Estimated by a model fitted to DFT

[surrogate r²SCAN+rVV10] trigonal Nd2O2Se(01-11) covered by orthorhombic Ir2Si(001) (remark: this method failed a lab check: work of separation): work of separation = 1.49 J/m²
[surrogate r²SCAN+rVV10] cubic antiperovskite K3AuO(100) covered by tetragonal TiGa3(112) (remark: this method failed a lab check: work of separation): work of separation = 0.81 J/m²